a-LaCNH (atomic ratio La:C:N:H = 24:14:37:25, 2.202 g/cc) | ML-r2SCAN meta-GGA (remark: a learned potential made the glass) | static relative permittivity 16.9